Estimated by a model fitted to DFT

surrogate DFT (r2SCAN) predicts that S migration by the vacancy mechanism in TiC (Fm-3m) (rock-salt, on C's site, paired with a vacancy of C) has a migration barrier of 4.37 eV.